# Output of a DFT surrogate for real and hypothetical materials (not simulated directly)

Calculations on the H interstitial in alumotantite (AlTaO$_4$) with an ML model of the study of a defect (r2SCAN, against HSE06's band edges, with one trapped carrier's self-interaction removed) (remark: further charges may be stable) yield a defect's formation energy in mid-gap, under the growth that favours it of 0.13 eV.